Output of a DFT surrogate for real and hypothetical materials

formula	space group	case	functional	remark	result
amorphous P77B23 oxynitride with 11% N	-	-	ML-r2SCAN meta-GGA	a learned potential made the glass	static relative permittivity 4.77
NiCuCd2Zn2	P4mm	(112) surface	ML-r2SCAN meta-GGA	-	work function 4.35 eV
trigonal Ca16Mg5Si6Pb3O36	No. 147	(0001)-oriented surface, from the bulk band edges	ML-r2SCAN meta-GGA	-	ionization potential (IP) 4.80 eV
tetragonal MgRhGe	No. 129	-	ML-r2SCAN+rVV10	-	modulus of rigidity (G) 49 GPa
amorphous C35H34Si31 at 1.936 g/cm³	-	-	ML-r2SCAN+rVV10	a learned potential made the glass	Young's modulus of elasticity 110 GPa
1L WSi2N4 contacted by NiSi2(111)	-	-	ML-r2SCAN+rVV10 with HSE06 band edges	this method failed a lab check	Schottky barrier height for electrons 1.47 eV
rhombohedral La2Ce3GdN6	No. 166	neutral vacancy on the nitrogen sublattice, N-rich regime	ML-r2SCAN meta-GGA	-	defect formation energy 3.30 eV
Pb0.5Ca0.5HfO3/AgNbO3 heterostructure (substrate: NdGaO3(001))	-	-	an ML model of a dielectric-dependent hybrid + spin-orbit coupling	this method failed a lab check	band offset CBM(AgNbO3) − CBM(Ca0.5Pb0.5HfO3) -2.48 eV
two-layer SiP slab	-	-	ML-r2SCAN+rVV10	this method failed a lab check	interlayer separation energy 0.255 J m-2
rhombohedral Ca2Mg3Mn4CuPtAu3	No. 166	-	ML-r2SCAN meta-GGA	-	compression modulus 73 GPa
orthorhombic La7PN5	No. 63	-	ML-r2SCAN, quasi-harmonic to first order	-	mean linear thermal expansion coefficient at 300 K from r2SCAN 9.4 10⁻⁶/K
film of HfSb on a-ZrO2	-	-	ML-r2SCAN meta-GGA	a learned potential made the glass	work of separation W_sep without relaxation 1.90 J m-2
MgCa3N2I2	P3m1	-	ML-r2SCAN meta-GGA	-	hole mass 6.8 mₑ
hexagonal CsHg3F9	No. 191	-	ML-r2SCAN meta-GGA	-	compression modulus 54 GPa
film of crystalline Cr3Pt on a-HfO2	-	-	ML-r2SCAN meta-GGA	a learned potential made the glass; this method failed a lab check	effective metal work function 4.26 eV
tetragonal RbGaS2	No. 115	-	ML-r2SCAN and r2SCAN+rVV10	-	ε(0) 7.9
Si-Y-Al-O glass (cation ratio Si:Y:Al = 46:30:24)	-	-	ML-r2SCAN+rVV10	a learned potential made the glass	formation energy -3.30 eV/atom
Al-Ca-Ga-O glass (cation ratio Al:Ca:Ga = 69:16:15)	-	-	ML-r2SCAN with HSE06's shift	a learned potential made the glass; this method failed a lab check	estimated E_Tauc 4.85 eV
Ca3TeO6	P21/c	Sb on Te's site	ML-HSE06 hybrid DFT	further charges may be stable	(-/0) level relative to the valence band maximum 0.88 eV
tetragonal InGaAs2(100) [zincblende (110)] on cubic BeS(110)	-	-	ML-r2SCAN+rVV10	this method failed a lab check	work of interfacial separation 0.26 J m-2
PbHfO3/KTaO3 heterostructure (substrate: CaTiO3(001))	-	-	an ML model of a dielectric-dependent hybrid + spin-orbit coupling	this method failed a lab check	band offset VBM(PbHfO3) − VBM(KTaO3) 1.27 eV
triclinic MgCrBO4	No. 2	diffusion of interstitial boron, ion charge: 2, path: the easiest	ML-HSE06 on a learned potential's paths	-	diffusion barrier 1.06 eV
hexagonal Ti	No. 194	dilute solid solution of niobium	ML-r2SCAN meta-GGA	-	heat of solution ΔH_sol from the pure element 0.39 eV
tetragonal ThPtAl6	No. 123	-	ML-r2SCAN meta-GGA	-	estimated band gap 0.00 eV
KTaO3/PbTi0.5Hf0.5O3 heterostructure (substrate: BaSn0.5Ge0.5O3(001))	-	-	an ML model of a dielectric-dependent hybrid + spin-orbit coupling	this method failed a lab check	band offset CBM(PbHf0.5Ti0.5O3) − CBM(KTaO3) 0.50 eV
K2ZrO3	Cmc21	interstitial K	ML-DD-RSH-CAM	further charges may be stable	(0/+) level relative to the valence band maximum 7.00 eV
Ba9La3Mg5Nb7O36	Pmm2	-	ML-r2SCAN meta-GGA	-	electron effective mass m* 1.40 mₑ
Al23.7Si15.8O47.2N13.3 glass	-	-	an ML model of a learned potential	-	density ρ 2.78 g cm⁻³
Tc5Si2Ti2	C2/m	-	ML-GGA-PBEsol	-	modulus of rigidity (G) 113 GPa
cubic InP	No. 216	substitutional manganese on the indium site, under the most favorable growth conditions for the defect	ML-r2SCAN+rVV10 with HSE06 band edges	further charges may be stable	formation energy with the Fermi level at midgap 0.82 eV
monoclinic CuS2O5	No. 5	-	ML-HSE06 hybrid DFT	-	electronic dielectric constant 3.11
tetragonal Li2PtH2	No. 139	(103)-oriented surface	ML-r2SCAN meta-GGA	-	E_surf 0.61 J m-2